Within ML-r2SCAN+rVV10, BaMgTe2 [Pnma] (at 300 K) is found to have a lattice thermal conductivity κ$_L$ of 0.8 W/(m K). triclinic Hf$_7$ThO$_{16}$ [P1] (at 300 K) was studied in ML-r²SCAN, where its lattice thermal conductivity κ$_L$ equals 7 W/(m K). triclinic Ti$_3$CeO$_8$ [P1] (at 300 K) was studied in ML-r²SCAN, where its lattice thermal conductivity κ$_L$ equals 2.8 W/(m K). Within ML-r²SCAN, trigonal Mn$_2$MgAs$_2$ [P$\bar{3}$m1] (at 300 K) is found to have a lattice thermal conductivity κ$_L$ of 2.6 W/(m K). Within ML-r²SCAN, monoclinic FeAg$_2$GeS$_4$ [Pc] (at 300 K) is found to have a lattice thermal conductivity κ$_L$ of 0.8 W/(m K). Within ML-r²SCAN, orthorhombic Bi$_2$V$_3$As$_3$O$_{18}$ [Cmmm] (at 300 K) is found to have a lattice thermal conductivity κ$_L$ of 3.2 W/(m K). Within ML-r²SCAN, rhombohedral Ag$_3$Li$_3$Rb$_2$K$_4$P$_4$ [R$\bar{3}$m] (at 300 K) is found to have a lattice thermal conductivity κ$_L$ of 1.1 W/(m K). monoclinic Ir$_2$YLiO$_8$ [P2/c] (at 300 K) was studied in ML-r²SCAN, where its lattice thermal conductivity κ$_L$ equals 3.0 W/(m K). monoclinic ordered Zn$_{0.5}$Mg$_{0.5}$Se [Cm] (at 300 K) was studied in ML-r²SCAN, where its lattice thermal conductivity κ$_L$ equals 11 W/(m K). Within ML-r²SCAN, Sc2Al4InGaO12 [P3] (at 300 K) is found to have a lattice thermal conductivity κ$_L$ of 10 W/(m K). monoclinic CuLaSeS [P2$_1$/c] (at 300 K) was studied in ML-r²SCAN, where its lattice thermal conductivity κ$_L$ equals 1.4 W/(m K). orthorhombic CrLa$_2$SbO$_7$ [Imma] (at 300 K) was studied in ML-r2SCAN+U, where its lattice thermal conductivity κ$_L$ equals 4 W/(m K). monoclinic CuYCdTe$_3$ [P2$_1$/m] (at 300 K) was studied in ML-r2SCAN+rVV10, where its lattice thermal conductivity κ$_L$ equals 1.0 W/(m K). Within ML-r2SCAN+U+rVV10, hexagonal MnNaRb$_3$Cl$_6$ [P6$_3$mc] (at 300 K) is found to have a lattice thermal conductivity κ$_L$ of 0.6 W/(m K). monoclinic CuP$_2$ [P2$_1$/c] (at 300 K) was studied in ML-r²SCAN, where its lattice thermal conductivity κ$_L$ equals 2.9 W/(m K). Within ML-r²SCAN, orthorhombic In$_5$La$_3$O$_{12}$ [Imm2] (at 300 K) is found to have a lattice thermal conductivity κ$_L$ of 4 W/(m K). monoclinic In$_2$Mg$_3$P$_4$ [C2/c] (at 300 K) was studied in ML-r2SCAN+rVV10, where its lattice thermal conductivity κ$_L$ equals 1.6 W/(m K). Within ML-r²SCAN, orthorhombic Cr$_3$Sc$_9$HfS$_{20}$ [P222$_1$] (at 300 K) is found to have a lattice thermal conductivity κ$_L$ of 3.5 W/(m K). orthorhombic SrAs$_3$F$_{15}$ [P2$_1$2$_1$2$_1$] (at 300 K) was studied in ML-r²SCAN, where its lattice thermal conductivity κ$_L$ equals 0.5 W/(m K). Within ML-r²SCAN, monoclinic Rb$_3$AsMg$_2$O$_6$ [C2/m] (at 300 K) is found to have a lattice thermal conductivity κ$_L$ of 5 W/(m K). Within ML-r²SCAN, C16H12N2O5 [P-1] (at 300 K) is found to have a lattice thermal conductivity κ$_L$ of 1.9 W/(m K). Within ML-r²SCAN, YMgCuP2 [P3m1] (at 300 K) is found to have a lattice thermal conductivity κ$_L$ of 2.1 W/(m K). NdAg(PO4)2 [P31m] (at 300 K) was studied in ML-r2SCAN+U, where its lattice thermal conductivity κ$_L$ equals 2.0 W/(m K). Within ML-r2SCAN+rVV10, monoclinic PtAs$_2$S$_6$ [C2] (at 300 K) is found to have a lattice thermal conductivity κ$_L$ of 9 W/(m K).